ML estimates for real and hypothetical materials

formula	symmetry	functional	minimum lattice thermal conductivity [W m-1 K-1]
CdCoF24Ge3Si3	#148	ML-r2SCAN+U	0.747